Machine-learning estimates, not calculations

HfO2 [Pca21], As on Hf's site next to S on O's site by ML-estimated hybrid DFT (HSE06) → pair binding energy (neutral defects, positive = bound) 1.19 eV